At the ML-HSE level, the (02-3) facet of Ga2OF4 in P-1, #2 (from the bulk band edges) shows a VBM depth below vacuum of 10.79 eV.